Machine-learning estimates, not calculations

A complex of Al in place of one Zn atom and Ta on the Zn site in crystalline InGaZnO4, with Ga and Zn ordered in rows was studied in surrogate HSE06, where its stabilization energy of the pair in Al_Zn(+1) + Ta_Zn(+3) → Al_Zn–Ta_Zn(+4) equals -0.81 eV.

Within ML-predicted HSE06, the Hf-on-Zr substitution and the Fe interstitial on neighbouring sites in monoclinic ZrO2 (remark: shallow levels aren't counted) is found to have a transition level above valence band (0/-1) of 5.02 eV.

Sc on B's site next to interstitial Co in hexagonal BN was studied in ML-estimated HSE06, where its pair binding energy at total charge -1 equals 2.04 eV.

Within ML-predicted r2SCAN, interstitial vanadium diffusion in Ge (space group Fd-3m) (diamond-cubic, neutral charge state) is found to have a migration barrier of 1.08 eV.

A nearest-neighbor pair of Lu in place of one Ge atom and In substituting for Ge in α-quartz GeO2 (space group P3121) was studied in surrogate HSE06, where its binding energy of the complex formed via In_Ge(0) + Lu_Ge(0) → In_Ge–Lu_Ge(0) equals 1.08 eV.

Within ML-predicted HSE06, a nearest-neighbor pair of Ga at a Si site and a Ba atom occupying a Si site in zinc-blende SiGe (space group F-43m) (an ordered alloy) is found to have a binding energy (positive if they attract) (between neutral defects) of 0.34 eV.

Within ML-predicted HSE06, Ni at an interstitial site immediately neighbouring the N-on-O substitution in anatase (TiO2) is found to have a reaction energy gain for N_O(-1) + Ni_i(+2) → N_O–Ni_i(+1) of 0.57 eV.

S on O's site next to interstitial vanadium (V, which isn't a vacancy) in wurtzite ZnO (space group P63mc) was studied in ML-predicted hybrid DFT (HSE06), where its binding energy E_b for S(O)[0] + vanadium(i)[+3] ⇌ (S(O)-vanadium(i))[+3] (positive means attraction) equals 0.09 eV.

Within estimated HSE06, the Ge_In substitutional defect and the Nb-on-In substitution side by side in cubic In2O3 is found to have a binding energy, neutral complex from neutral partners of -0.48 eV.

A C_O substitution paired with a La atom occupying a Hf site in zircon-type HfSiO4 was studied in surrogate HSE06 (remark: shallow levels aren't counted), where its -1/-2 level relative to the VBM equals 4.17 eV.

The -2 state of Te_O bound to a nearest-neighbour O vacancy in α-Al2O3 was studied in ML-r2SCAN, where its kinetic barrier to long-range diffusion equals 5.05 eV.

Within ML-HSE06, a complex of the Li-on-In substitution and Be substituting for In at nearest-neighbour separation in zinc-blende InP is found to have a E_B (neutral) of 0.55 eV.

Within surrogate HSE06, Na at a Ga site next to an extra, interstitial Cl atom in wurtzite GaN is found to have a complex binding energy for total charge +1 of 1.37 eV.

Within estimated HSE06, a complex of the Se_O substitutional defect and one Ge atom in place of a host La atom at nearest-neighbour separation in A-La2O3 is found to have a charge-conserving binding energy for Ge_La(+1) + Se_O(+6) → Ge_La–Se_O(+7) of 0.71 eV.

Within ML-HSE06, a vacancy of O next to interstitial K in α-quartz SiO2 (remark: shallow levels aren't counted) is found to have a ε(+1/0) referenced to the valence band edge of 6.05 eV.

A Li_i interstitial beside a B_Si substitution in c-Si was studied in surrogate HSE06, where its fixed-charge binding energy for B_Si(-1) + Li_i(+1) → B_Si–Li_i(0) equals 0.34 eV.